ML-r2SCAN predicts that a-ZrO2 with a crystalline MoScN2 overlayer (remark: a learned potential made the glass) has a work of separation W_sep without relaxation of 2.20 J/m^2.

ML-r2SCAN gives Ta6Ga7 (R-3m) a plasma energy ħω_p of 3.26 eV.

ML-HSE06 predicts that O on F's site in ZnF2 (P42/mnm) (remark: further charges may be stable) has a (0/-) defect level above the top of the valence band of 3.22 eV.

ML-r2SCAN+rVV10 gives Fddd RuAl2(001) grown on I4/mmm Pt2Si(100) (remark: this method failed a lab check) a W_sep of 3.31 J/m^2.

ML-r2SCAN predicts that a-SiO2/(In,Sc)O_x/a-HfO2 (In:Sc = 50:50 in the interlayer) (remark: a learned potential made the glass; this method failed a lab check; the HfO2 is largely crystalline) has a V_t shift of -0.121 V.

ML-r2SCAN predicts that the NbB/InAlAs2(001) interface has a specific interfacial energy of 1.60 J/m^2.

ML-r2SCAN+rVV10 predicts that Fm-3m Al(111) grown on Cmcm Ta3N5(001) (remark: this method failed a lab check) has a W_sep of 1.80 J/m^2.

ML-HSE06 + SOC gives the interface of ZnCdSe (Zn content 31.25%) with In0.125Al0.75Ga0.125P0.8125Sb0.1875, strained to InP (001) (remark: this method failed a lab check) a hole barrier from Zn0.3125Cd0.6875Se into In0.125Al0.75Ga0.125P0.8125Sb0.1875 of -0.63 eV.

ML-r2SCAN gives monoclinic C2H3MnN9O (P21/c) an ε_s of 5.69.

ML-r2SCAN+rVV10 predicts that monoclinic Li3SmI6 (C2/m) has a formation energy of -1.48 eV/atom.

ML-PBEsol gives monoclinic Pd8As3 (C2/m) a shear modulus of elasticity of 33.5 GPa.

ML-r2SCAN+rVV10 gives monoclinic CaLaMgNbO6 (Pc) a shear modulus of elasticity of 85 GPa.